{"formula": "junction between AlₓGa₁₋ₓAs (x = 0.0625) and In₀.₃₁₂₅Ga₀.₆₈₇₅As₀.₅₆₂₅P₀.₄₃₇₅, (001) orientation, at the in-plane lattice constant of Al₀.₈₇₅Ga₀.₁₂₅As", "xc": "ML-HSE06 + SOC", "remark": "this method failed a lab check", "conduction band step from Al₀.₀₆₂₅Ga₀.₉₃₇₅As to In₀.₃₁₂₅Ga₀.₆₈₇₅As₀.₅₆₂₅P₀.₄₃₇₅ [eV]": -0.1}
{"formula": "junction between AlₓGa₁₋ₓAs (x = 0.1875) and Al₀.₃₁₂₅Ga₀.₆₈₇₅As₀.₉₃₇₅Sb₀.₀₆₂₅, (001) orientation, at the in-plane lattice constant of In₀.₀₄₅Ga₀.₉₅₅As", "xc": "ML-HSE06 + SOC", "remark": "this method failed a lab check", "conduction band step from Al₀.₁₈₇₅Ga₀.₈₁₂₅As to Al₀.₃₁₂₅Ga₀.₆₈₇₅As₀.₉₃₇₅Sb₀.₀₆₂₅ [eV]": 0.1}